At the ML-r2SCAN+rVV10 level, the HgCdO₂(100)/Li₂Se(110) interface (remark: this method failed a lab check) shows an interface separation energy of 0.82 J/m².
According to ML-r2SCAN with HSE06 band edges, the Sb(Ge) defect in Pb₃GeO₅ (P2₁) (growth conditions giving the lowest defect formation energy) (remark: further charges may be stable) has a formation energy ΔE_f with the Fermi level at the center of the bandgap of 0.67 eV.
At the ML model of the study of a defect (r2SCAN+rVV10, against HSE06's band edges) level, the Sb(Te) defect in ordered MgTe₀.₅Se₀.₅ (R3m) (remark: further charges may be stable) shows a defect formation energy (DFE) with E_F at the center of the band gap, under defect-favoring growth conditions of 1.06 eV.
According to ML-HSE06, AgGeSbSe₃ (Cc) has a high-frequency dielectric constant ε_∞ of 12.7.
At the ML-r2SCAN+rVV10 level, monolayer SnSe2 on Ag(110) shows a rigid work of separation of 1.09 J/m².
At the ML-r2SCAN level, amorphous Si60La27Sr13 oxynitride with 9% N (remark: a learned potential made the glass) shows an energy of formation of -3.04 eV per atom.
According to ML-r2SCAN+rVV10, the (0001) surface of InO (P63/mmc) (from the bulk band edges) has an E_vac − E_VBM of 5.82 eV.
At the ML-r2SCAN+rVV10 level, Cs₂PdSe₁₆ (cesium palladium selenide) (P4̄b2) shows a shear modulus of 9.1 GPa.
According to ML-r2SCAN+rVV10, glassy La–Zr–O (33.5 at.% La, 5.4 at.% Zr and 61.1 at.% O) (remark: a learned potential made the glass) has a Young modulus of 83 GPa.
At the ML-r2SCAN+rVV10 level, glassy Si–Al–B–P–O (18.8 at.% Si, 9.6 at.% Al, 5.3 at.% B, 1.8 at.% P and 64.5 at.% O) (remark: a learned potential made the glass) shows a formation energy E_f of -2.91 eV per atom.
According to ML-r2SCAN+rVV10 with HSE06 band edges, the V(Se) defect in MgGa₄Sb₄Se (R3m) (growth conditions giving the lowest defect formation energy) (remark: further charges may be stable) has a formation energy ΔE_f with the Fermi level at the center of the bandgap of 1.87 eV.
At the ML-r2SCAN+rVV10 level, the (131) surface of MgGa2AgTe2Se (Cmmm) shows a work function of 4.40 eV.
According to ML-r2SCAN, a stack with a mixed oxide of strontium (75%) and cerium (25%) between amorphous SiO₂ and amorphous HfO₂ (remark: a learned potential made the glass; this method failed a lab check; the HfO2 is largely crystalline) has a threshold voltage shift of -0.912 V.
At the ML-r2SCAN level, Pd5Au2Te (I4/mmm) shows a formation energy of -0.15 eV per atom.
At the ML-r2SCAN with HSE06 band edges level, ErSi on InGaP2(110) (remark: this method failed a lab check; 4f levels left out) shows a Schottky barrier to the conduction band of 0.71 eV.
At the ML-r2SCAN level, the Sr-In compound SrIn₂ (P6/mmm) shows an incompressibility of 35.9 GPa.
According to ML-r2SCAN, a Ba₃ClN(213̄0) slab (P6₃/mmc) has a work function of 2.31 eV.
At the ML-r2SCAN level, K₂UIn₄Sn₂Te₄S₈ (P1̄) shows an incompressibility of 19.2 GPa.
At the ML model of the study of adsorption in HSE06+D4 (starting from r2SCAN's structures) level, the (114) surface of Ti5Zn2Al (I4/mmm) shows a ΔE_ads of F (HSE06-D4) of -2.93 eV.
According to ML-r2SCAN, CuInO2 (R-3m) has an estimated energy gap of 0.73 eV.
According to ML-r2SCAN, Sc₃PdC₄ (scandium palladium carbide) (Immm) (remark: without LO-TO splitting) has an ω_max(Γ) of 1150 1/cm.
According to ML-r2SCAN+rVV10, Al(001) on a Zr-terminated CaZrO₃(010) substrate (remark: this method failed a lab check) has a work of interfacial separation per unit area of 1.26 J/m².
According to ML-r2SCAN+rVV10 with HSE06 band edges, the Cd(Al) defect in CdAlAsTe (R3m) (growth conditions giving the lowest defect formation energy) (remark: further charges may be stable) has a formation energy ΔE_f with the Fermi level at the center of the bandgap of 0.05 eV.
At the ML-r2SCAN level, the La-Ga-Au compound La₄Ga₃Au (Pmm2) shows a plasma frequency ω_p of 2.25 eV.